ML-DFT (r2SCAN) gives In1 N2 Te1 Zr4 (P4₂/m) an imaginary relative permittivity (2nk) at 633 nm of 19.1.

ML-r²SCAN+rVV10 predicts that F8 Ir8 Tm3 Y21 (Cmmm) has an imaginary relative permittivity (2nk) at 633 nm of 12.2.

ML-DFT (r2SCAN) gives As1 S1 Sn2 (R-3m) an imaginary relative permittivity (2nk) at 633 nm of 41.2.

ML-r²SCAN+rVV10 gives Bi10 K1 N2 O12 Sc20 Zr1 (P-1) an imaginary relative permittivity (2nk) at 633 nm of 8.3.

ML-DFT (r2SCAN) predicts that Ag14 Al1 Cu2 Mg8 Zn7 (P4/mmm) has an imaginary relative permittivity (2nk) at 633 nm of 15.2.

ML-DFT (r2SCAN) predicts that Al4 Cu2 Zr3 (C2/m) has an imaginary relative permittivity (2nk) at 633 nm of 16.5.

ML-DFT (r2SCAN) gives Ge7 Re4 Si8 Ta4 (Amm2) an imaginary relative permittivity (2nk) at 633 nm of 17.5.

ML-DFT (r2SCAN) gives Ca3 Co1 Ga1 Sn7 (C2/m) an imaginary relative permittivity (2nk) at 633 nm of 24.9.

ML-DFT (r2SCAN) gives Ga1 Ho1 (Pm-3m) an imaginary relative permittivity (2nk) at 633 nm of 31.7.

ML-r²SCAN+rVV10 predicts that Ba2 Rh1 S1 (P4/mmm) has an imaginary relative permittivity (2nk) at 633 nm of 9.2.

ML-DFT (r2SCAN) predicts that As5 Co1 Rh4 (P4/mmm) has an imaginary relative permittivity (2nk) at 633 nm of 19.6.

ML-DFT (r2SCAN) gives Co3 Ga1 Sn2 Ta3 (Imm2) an imaginary relative permittivity (2nk) at 633 nm of 23.2.

ML-DFT (r2SCAN) gives Ca1 Sc1 Zn1 (I4/mmm) an imaginary relative permittivity (2nk) at 633 nm of 11.3.

ML-DFT (r2SCAN) predicts that Cd1 Ni4 (R-3m) has an imaginary relative permittivity (2nk) at 633 nm of 17.4.

ML-DFT (r2SCAN) predicts that Bi2 Zn6 Zr1 (P6/mmm) has an imaginary relative permittivity (2nk) at 633 nm of 27.8.

ML-DFT (r2SCAN) gives Sr2AlIn2 (Cm) an imaginary relative permittivity (2nk) at 633 nm of 24.1.

ML-DFT (r2SCAN) predicts that Al5 Hf1 Mg4 (P4/mmm) has an imaginary relative permittivity (2nk) at 633 nm of 31.0.

ML-DFT (r2SCAN) predicts that Co6 Zn1 Zr5 (Immm) has an imaginary relative permittivity (2nk) at 633 nm of 20.3.

ML-DFT (r2SCAN) gives Al2 Cr1 Si1 (Cmcm) an imaginary relative permittivity (2nk) at 633 nm of 27.0.

ML-DFT (r2SCAN) predicts that Co5 Hf6 Mn1 (Cmmm) has an imaginary relative permittivity (2nk) at 633 nm of 16.2.

ML-DFT (r2SCAN) gives O3 Si11 Sn6 W6 Y1 (P3m1) an imaginary relative permittivity (2nk) at 633 nm of 14.2.

ML-DFT (r2SCAN) gives Al9 Ba2 Ir3 (Cmcm) an imaginary relative permittivity (2nk) at 633 nm of 13.8.

ML-DFT (r2SCAN) predicts that Bi3 Cu3 Pt1 (C2/m) has an imaginary relative permittivity (2nk) at 633 nm of 22.0.

ML-DFT (r2SCAN) gives Al3 C1 Ta3 (Fd-3m) an imaginary relative permittivity (2nk) at 633 nm of 21.0.